# Surrogate-model predictions for materials that may not exist (not simulated directly)

orthorhombic ordered Rb0.75K0.25Br (space group Cmmm, No. 65)
functional: ML-r2SCAN + SOC
valence spin splitting coefficient α: 0.0000 eV Å

monoclinic Ca8CuGa2 (space group C2/m, No. 12)
functional: ML-r²SCAN
states at the Fermi level: 0.579 per eV per atom